Surrogate-model predictions

α-Al2O3, Sn_Al-Zn_Al complex
functional: ML-predicted HSE06
remark: shallow levels aren't counted
+1/0 thermodynamic level (from VBM): 0.5 eV